Estimates, from a fitted model

# ML-estimated enthalpy of formation [eV/atom]; ML-estimated volume per atom [Å^3]
PbO₄U = -2.66 15.38
UIn₂ = -0.23 25.3
K₂UTe₄ = -1.03 37.1
U₅Sb₃ = -0.52 26.8
Sr₃U₂As₄O₁₉ = -2.51 14.91
Sr₂Th₃Mg₄As₄P₄ = -1.23 24.6
Np₂S₅ = -1.55 20.9
GaU₂ = -0.20 20.8
SrZr₀.₂₅Pu₀.₇₅O₃ = -3.49 14.99
TiUS₅ = -1.43 21.1
U₂Ag₃S₃N₇ = -0.22 17.27
Mn₃Th₇ = -0.09 26.5
Ti₂ThN₄ = -1.71 11.99